Learned estimates of DFT results (not calculations).

Calculations on amorphous As4Te68Se28 with ML-r2SCAN+rVV10 (remark: a learned potential made the glass) yield a formation energy of 0.11 eV/atom.
With ML-r²SCAN, we obtain for a (1 1 4)-oriented surface of orthorhombic La₆Zn₅ in Immm a work function of 3.00 eV.
Calculations on a-HfO₂ with a crystalline Os₃Ru overlayer, interfacial oxygen 4.5 nm⁻² with ML-r²SCAN (remark: a learned potential made the glass) yield a unrelaxed work of separation of 1.81 J/m².
With ML-r²SCAN, we obtain for the (210) surface of HfNb3GeS4 in I4/mcm a work function of 5.20 eV.
With ML-r2SCAN+D3, we obtain for amorphous Ga22As22Te56 (remark: a learned potential made the glass) a formation energy of -0.09 eV/atom.
With ML-r2SCAN with HSE06's shift, we obtain for amorphous Ge42Ag20Sb11Te27 (remark: a learned potential made the glass; this method failed a lab check) a predicted Tauc gap of 0.27 eV.
Calculations on orthorhombic CuInZrSe₃ in Cmcm with ML-r2SCAN+rVV10 yield a hole mass of 0.48 m_e.
With ML-r2SCANh, we obtain for Ba3Th2Zn3S10 in P21 a predicted band gap of 2.80 eV.